Values estimated by a neural network for known or invented materials (not calculations):

Zr₃RhS₈ in R3̄m / ML-r2SCAN+rVV10 / elastic modulus c12: 33 GPa
Na₂ZnIn₆O₁₁ in C2/c / ML-r2SCAN shifted to the HSE06 gap / α_direct at λ = 589 nm: 0.0 per μm
Ru₄Pd₃ in I4/mmm / ML-r2SCAN / visible light transmittance of a 10 nm film: 10.3 %
Sr₂GdFeO₅ in Cmc2₁ / ML-r2SCAN+U / P-wave velocity V_P: 5.22 km/s
Pm-3m CsPbCl3(110) on Fm-3m GeTe(110) / ML-r2SCAN+rVV10 with HSE06 band edges / CBO (CsPbCl₃ relative to GeTe): 0.21 eV
Sr2Ru2B2C in C2/m / ML-r2SCAN / hyperbolic window width: 0.014 eV
Ti₈Rh₃Ag in P4/mmm / ML-r2SCAN / bulk modulus B: 155 GPa
SrMo₂(PGe₄)₃ in R3̄c / ML-r2SCAN / electronic density of states at the Fermi level N(E_F): 0.237 per eV per atom
Sb₂Pd₃PtCa₄ in P4̄m2 / ML-r2SCAN / 650 nm reflectance: 44.8 %
HfMn₅ in F4̄3m / ML-r2SCAN / free-carrier plasma energy without interband screening: 1.55 eV
Mn₅Ru₆In in Immm / ML-r2SCAN / electronic density of states at the Fermi level N(E_F): 0.66 per eV per atom
Sr₆Zn₅Si in Cmmm / ML-r2SCAN / interband ε_2 at 1.25 eV: 18.7